These calculated values have been blurred a little, so none is exact.

For the N_B–Al_B center in h-boron nitride, the binding energy (positive if they attract) (between neutral defects) expected from approximate hybrid DFT (HSE06) is about 0.03 eV.
The approximate DFT (r2SCAN) prediction for the transition level above valence band (0/-1) of a N_S center in 2H-tungsten disulphide is about 0.35 eV.
In the case of Te incorporated on the N sublattice at the AlN-on-GaN(0001) interface (2.85 × 10¹⁴ atoms per square centimeter), the partition energy (inside AlN less inside GaN) from approximate hybrid DFT (HSE06) is about 1.11 eV.
Approximate hybrid DFT (HSE06) predicts the binding energy (positive if they attract) (between neutral defects) for the v_O–Lu_Hf center in monoclinic hafnium dioxide (P2_1/c) to be about 4.01 eV.
Here the conduction offset (film less substrate) for a film of Li2S(110) on CsAgO(110) is given by approximate r²SCAN+rVV10 with HSE06 band edges as about 2.7 eV.
With approximate hybrid DFT (HSE06), the segregation energy (from the interior of GaAs) for C incorporated on the As sublattice at the AlAs-on-GaAs(001) interface (1.56 × 10¹⁴ atoms per square centimeter) is about -0.47 eV.
[approximate DFT (r2SCAN)] The partition energy (inside In0.5Ga0.5P less inside GaAs) for substitutional Sb on the As or P site at the In0.5Ga0.5P/GaAs(001) heterointerface (1.56 × 10¹⁴ atoms per square centimeter) is 0.14 eV.
In the case of Ga on Al's site next to La on Al's site in α-Al2O3 (R-3c), the binding energy (positive if they attract) (Fermi level at mid-gap) from approximate hybrid DFT (HSE06) is 0.03 eV.
For a film of As2Se3(010) on PbSe(110), the approximate r²SCAN+rVV10 with HSE06 band edges conduction offset (film less substrate) is 0.5 eV.
At the approximate hybrid DFT (HSE06) level, the transition level below conduction band (0/-1) for interstitial H in BN (F-43m) is 2.30 eV.
When V2C deposited on AlN(000-1) (remark: this method failed its lab check) is treated with approximate r²SCAN with HSE06 band edges, the hole barrier is about 3.38 eV.
Based on approximate r²SCAN+rVV10 with HSE06 band edges, the electron barrier for AgMg(110)/bixbyite-structured Sc2O3(110) is estimated at 1.6 eV.
The approximate r²SCAN+rVV10 with HSE06 band edges result for the electron barrier from the lower sheet into the upper of monolayer LaOBr stacked on monolayer BiOBr is 2.8 eV.
